Estimates for ideal, clean interfaces

Crystal, Theory, Remark, Interface separation energy [J/m²]
Pm-3m Sc3InN (110) on a Pm-3m VTc (110) substrate, surrogate r2SCAN+rVV10, -, 2.85
R-3 La4Ti3O12 (01-12) on a R-3m MgB9N (0001) substrate, surrogate r2SCAN+rVV10, -, 1.95
Im-3m Ta(110) on R-3c InF3(01-12), surrogate r2SCAN+rVV10, this method failed a lab check: work of separation, 2.47
I4/mmm Pa (110) on a P4/nmm HfSiS (001) substrate, surrogate r2SCAN+rVV10, -, 1.92